amorphous Sn56Zn35Zr9 oxide by ML-DFT (r2SCAN) (remark: a learned potential made the glass) → static dielectric constant 15.4
amorphous Se0.6Ga0.29Te0.11 by ML-DFT (r2SCAN) (remark: a learned potential made the glass) → static dielectric constant 13.4
amorphous InGaAlOx (In:Ga:Al = 61:24:15) by ML-DFT (r2SCAN) (remark: a learned potential made the glass) → static dielectric constant 14.0
amorphous Te0.61Al0.39 by ML-DFT (r2SCAN) (remark: a learned potential made the glass) → static dielectric constant 12.4